Estimated by a model fitted to DFT

Task: estimate the estimated r2SCAN+rVV10 result for pyrochlore Bi2Ru2O7(100) on cubic ScS(100).
Answer: work of separation 2.03 J/m2

Q: What does estimated r2SCAN+rVV10 give for orthorhombic SrSn(111) on rutile-type IrO2(110)?
A: The work of separation is 2.64 J/m2.

Q: What does estimated r2SCAN+rVV10 give for Ca(001)/molybdenum disilicide-type WSi2(110) (remark: this method has passed no lab check, and failed one on pairs that react)?
A: The work of separation is 2.13 J/m2.

Task: estimate the estimated r2SCAN+rVV10 result for orthorhombic PdSi(011) on orthorhombic Rb2PtS2(001) (remark: this method failed a lab check: work of separation).
Answer: work of separation 0.5 J/m2

Task: estimate the estimated r2SCAN+rVV10 result for Pnna SnWO4(010) on Pnma TaVO5(100).
Answer: work of separation 0.28 J/m2

Q: What does estimated r2SCAN+rVV10 give for cuprite Cu2O(110) on cubic LiI(110)?
A: The work of separation is 1.18 J/m2.

Task: estimate the estimated r2SCAN+rVV10 result for hexagonal Nb2AlC(0001) on Fe2P-type Pd2Si(0001).
Answer: work of separation 4.38 J/m2

Task: estimate the estimated r2SCAN+rVV10 result for P63/mmc Ti(0001) on Imm2 Cu2GeTe3(010).
Answer: work of separation 2.44 J/m2

Task: estimate the estimated r2SCAN+rVV10 result for Hf(0001)/TaN-terminated ε-Fe2N-type Ta2N(10−11) (remark: this method has passed no lab check, and failed one on pairs that react).
Answer: work of separation 3.83 J/m2

Task: estimate the estimated r2SCAN+rVV10 result for CrSi2-type TaGe2(10-11) on cubic MgS(100) (remark: this method failed a lab check: work of separation).
Answer: work of separation 0.59 J/m2

Q: What does estimated r2SCAN+rVV10 give for body-centered cubic V(100) on rhombohedral CuRhO2(10-14) (remark: this method failed a lab check: work of separation)?
A: The work of separation is 5.49 J/m2.

Task: estimate the estimated r2SCAN+rVV10 result for cubic RuAl(110) on cubic NaCl(100) (remark: this method failed a lab check: work of separation).
Answer: work of separation 0.43 J/m2

Task: estimate the estimated r2SCAN+rVV10 result for F-43m TmNiSb(100) on Fm-3m SrS(100).
Answer: work of separation 1.49 J/m2

Q: What does estimated r2SCAN+rVV10 give for Zr(0001)/rock salt-type MgO(001) (remark: this method failed a lab check: a work of adhesion's change between two substrates)?
A: The work of separation is 1.31 J/m2.

Task: estimate the estimated r2SCAN+rVV10 result for hexagonal Zn(0001) on cubic Mo3Si(110).
Answer: work of separation 3.95 J/m2

Q: What does estimated r2SCAN+rVV10 give for P21/m Ir4Si5(001) on F-43m InP(100) (remark: this method failed a lab check: work of separation)?
A: The work of separation is 2.39 J/m2.

Task: estimate the estimated r2SCAN+rVV10 result for orthorhombic Fe3Al2Si4(010) on orthorhombic BaZnF4(010) (remark: this method failed a lab check: work of separation).
Answer: work of separation 0.82 J/m2

Task: estimate the estimated r2SCAN+rVV10 result for cubic LaPd3(111) on cubic TbHg(111).
Answer: work of separation 2.42 J/m2

Task: estimate the estimated r2SCAN+rVV10 result for orthorhombic Nb3B4(101) on monoclinic NbTe2(20-1).
Answer: work of separation 1.9 J/m2

Task: estimate the estimated r2SCAN+rVV10 result for R-3m PtCoO2(01-12) on Pnma Ir3Si4(100).
Answer: work of separation 2.64 J/m2

Task: estimate the estimated r2SCAN+rVV10 result for orthorhombic VB(111) on orthorhombic Fe3C(010).
Answer: work of separation 5.4 J/m2

Q: What does estimated r2SCAN+rVV10 give for P63/mmc CuS(0001) on Pnma PdGe(111)?
A: The work of separation is 1.6 J/m2.

Task: estimate the estimated r2SCAN+rVV10 result for P4/nmm BaHCl(101) on C2/c CaAl4O7(100).
Answer: work of separation 0.56 J/m2

Task: estimate the estimated r2SCAN+rVV10 result for Cu3Au(111)/Ti-terminated aluminium diboride-type TiB2(0001) (remark: this method has passed no lab check, and failed one on pairs that react).
Answer: work of separation 4.24 J/m2

Task: estimate the estimated r2SCAN+rVV10 result for CrB-type NiB(010) on SiC(110) [F-43m] (remark: this method failed a lab check: work of separation).
Answer: work of separation 2.94 J/m2

Q: What does estimated r2SCAN+rVV10 give for body-centered cubic Na(110) on trigonal Ti6O(10-10)?
A: The work of separation is 1.06 J/m2.

Task: estimate the estimated r2SCAN+rVV10 result for Pnma La2TiO5(100) on R-3m RbLaO2(10-14).
Answer: work of separation 1.17 J/m2

Q: What does estimated r2SCAN+rVV10 give for orthorhombic Mo2C(111) on Chevrel-phase Mo3Te4(10-11)?
A: The work of separation is 2.31 J/m2.

Q: What does estimated r2SCAN+rVV10 give for bct In(101) on rhombohedral CuAlO2(11-20) (remark: this method failed a lab check: work of separation)?
A: The work of separation is 0.76 J/m2.

Task: estimate the estimated r2SCAN+rVV10 result for rhombohedral B13C2(0001) on orthorhombic AlInN2(010) [wurtzite (10-10)] (remark: this method failed a lab check: work of separation).
Answer: work of separation 3.16 J/m2

Task: estimate the estimated r2SCAN+rVV10 result for Fd-3m Ti2C(100) on P4/mmm TiAlN2(001) [rock salt (100)].
Answer: work of separation 4.94 J/m2

Q: What does estimated r2SCAN+rVV10 give for P6322 BaAl2O4(0001) on R-3 ZnGeO3(0001)?
A: The work of separation is 2.59 J/m2.